{"compound": "LaZr₃In₃Co₈Rh₃", "space_group": "P4mm, no. 99", "method": "ML-r2SCAN", "ε″(633 nm)": 22.7}
{"compound": "GeSb4Te6Se", "space_group": "P-3m1", "method": "ML-r2SCAN and r2SCAN+rVV10", "electronic zero-frequency reflectivity R(0)": 0.477}
{"compound": "CdWSeO₆", "space_group": "P4̄2₁m, no. 113", "method": "ML-r2SCAN+rVV10", "average volume per atom [Å³ per atom]": 13.4}
{"compound": "Cu8Lu2O5(PO4)4", "space_group": "C2", "method": "ML-r2SCAN+U and HSE06", "absolute value of the hydrostatic piezoelectric charge coefficient [pC/N]": 1.17}